{"formula": "crystalline PtTa on amorphous HfSiO4 with 7 O/nm² between them", "xc": "ML-DFT (r2SCAN)", "remark": "a learned potential made the glass", "unrelaxed work of separation [J/m²]": 1.60}
{"formula": "AlTi on an amorphous HfSiO4 substrate", "xc": "ML-DFT (r2SCAN)", "remark": "a learned potential made the glass", "unrelaxed work of separation [J/m²]": 1.56}
{"formula": "Sr3Tc on an amorphous HfO2 substrate, with 7 interfacial O atoms per nm²", "xc": "ML-DFT (r2SCAN)", "remark": "a learned potential made the glass", "unrelaxed work of separation [J/m²]": 2.87}
{"formula": "largely disordered NiMg on amorphous HfO2", "xc": "ML-DFT (r2SCAN)", "remark": "a learned potential made the glass", "unrelaxed work of separation [J/m²]": 3.09}
{"formula": "crystalline TcW on amorphous SiO2", "xc": "ML-DFT (r2SCAN)", "remark": "a learned potential made the glass", "unrelaxed work of separation [J/m²]": 1.62}
{"formula": "MoTl on an amorphous HfSiO4 substrate, with 2 interfacial O atoms per nm²", "xc": "ML-DFT (r2SCAN)", "remark": "a learned potential made the glass", "unrelaxed work of separation [J/m²]": 0.82}
{"formula": "Mg3Tc on amorphous Al2O3", "xc": "ML-DFT (r2SCAN)", "remark": "a learned potential made the glass", "unrelaxed work of separation [J/m²]": 1.59}
{"formula": "Au3Ta on amorphous Al2O3 with 7 O/nm² between them", "xc": "ML-DFT (r2SCAN)", "remark": "a learned potential made the glass", "unrelaxed work of separation [J/m²]": 2.64}
{"formula": "Pt3Sr on an amorphous Al2O3 substrate, with 2 interfacial O atoms per nm²", "xc": "ML-DFT (r2SCAN)", "remark": "a learned potential made the glass", "unrelaxed work of separation [J/m²]": 2.02}
{"formula": "Pb3Ni on an amorphous Al2O3 substrate", "xc": "ML-DFT (r2SCAN)", "remark": "a learned potential made the glass", "unrelaxed work of separation [J/m²]": 0.21}
{"formula": "W3V on an amorphous Al2O3 substrate", "xc": "ML-DFT (r2SCAN)", "remark": "a learned potential made the glass", "unrelaxed work of separation [J/m²]": 2.61}
{"formula": "LuSi3 on an amorphous Al2O3 substrate", "xc": "ML-DFT (r2SCAN)", "remark": "a learned potential made the glass", "unrelaxed work of separation [J/m²]": 1.69}
{"formula": "Pt3Ru on an amorphous HfO2 substrate", "xc": "ML-DFT (r2SCAN)", "remark": "a learned potential made the glass", "unrelaxed work of separation [J/m²]": 1.64}
{"formula": "Hf on amorphous HfSiO4", "xc": "ML-DFT (r2SCAN)", "remark": "a learned potential made the glass", "unrelaxed work of separation [J/m²]": 2.96}
{"formula": "largely disordered Mo3Cr on an amorphous HfO2 substrate, with 2 interfacial O atoms per nm²", "xc": "ML-DFT (r2SCAN)", "remark": "a learned potential made the glass", "unrelaxed work of separation [J/m²]": 2.78}
{"formula": "crystalline Y3Ru on an amorphous HfO2 substrate", "xc": "ML-DFT (r2SCAN)", "remark": "a learned potential made the glass", "unrelaxed work of separation [J/m²]": 3.84}
{"formula": "La3Al on an amorphous ZrO2 substrate, with 2 interfacial O atoms per nm²", "xc": "ML-DFT (r2SCAN)", "remark": "a learned potential made the glass", "unrelaxed work of separation [J/m²]": 4.04}
{"formula": "LaSn on an amorphous SiO2 substrate", "xc": "ML-DFT (r2SCAN)", "remark": "a learned potential made the glass", "unrelaxed work of separation [J/m²]": 1.71}
{"formula": "crystalline Nb3HfC4 on an amorphous HfO2 substrate, with 2 interfacial O atoms per nm²", "xc": "ML-DFT (r2SCAN)", "remark": "a learned potential made the glass", "unrelaxed work of separation [J/m²]": 3.37}
{"formula": "Ir3Al on an amorphous SiO2 substrate", "xc": "ML-DFT (r2SCAN)", "remark": "a learned potential made the glass", "unrelaxed work of separation [J/m²]": 0.94}
{"formula": "Pt3Y on an amorphous HfO2 substrate", "xc": "ML-DFT (r2SCAN)", "remark": "a learned potential made the glass", "unrelaxed work of separation [J/m²]": 2.53}
{"formula": "crystalline PtTa on an amorphous Al2O3 substrate", "xc": "ML-DFT (r2SCAN)", "remark": "a learned potential made the glass", "unrelaxed work of separation [J/m²]": 3.06}
{"formula": "Pb3Ti on an amorphous Al2O3 substrate", "xc": "ML-DFT (r2SCAN)", "remark": "a learned potential made the glass", "unrelaxed work of separation [J/m²]": 0.43}
{"formula": "crystalline Ta3ZrN4 on an amorphous Al2O3 substrate, with 4.5 interfacial O atoms per nm²", "xc": "ML-DFT (r2SCAN)", "remark": "a learned potential made the glass", "unrelaxed work of separation [J/m²]": 4.15}
{"formula": "PtTl on an amorphous HfO2 substrate", "xc": "ML-DFT (r2SCAN)", "remark": "a learned potential made the glass", "unrelaxed work of separation [J/m²]": 0.38}
{"formula": "crystalline Zr3ScN4 on an amorphous ZrO2 substrate", "xc": "ML-DFT (r2SCAN)", "remark": "a learned potential made the glass", "unrelaxed work of separation [J/m²]": 2.49}
{"formula": "crystalline ReAlN2 on amorphous Al2O3", "xc": "ML-DFT (r2SCAN)", "remark": "a learned potential made the glass", "unrelaxed work of separation [J/m²]": 2.31}
{"formula": "largely disordered MoSr on an amorphous Al2O3 substrate, with 4.5 interfacial O atoms per nm²", "xc": "ML-DFT (r2SCAN)", "remark": "a learned potential made the glass", "unrelaxed work of separation [J/m²]": 2.57}
{"formula": "Cu3Ir on an amorphous SiO2 substrate", "xc": "ML-DFT (r2SCAN)", "remark": "a learned potential made the glass", "unrelaxed work of separation [J/m²]": 0.57}
{"formula": "crystalline Ta3Nb on an amorphous HfO2 substrate", "xc": "ML-DFT (r2SCAN)", "remark": "a learned potential made the glass", "unrelaxed work of separation [J/m²]": 3.24}
{"formula": "MgPb on an amorphous HfO2 substrate", "xc": "ML-DFT (r2SCAN)", "remark": "a learned potential made the glass", "unrelaxed work of separation [J/m²]": 1.54}
{"formula": "CuNb on amorphous SiO2", "xc": "ML-DFT (r2SCAN)", "remark": "a learned potential made the glass", "unrelaxed work of separation [J/m²]": 0.84}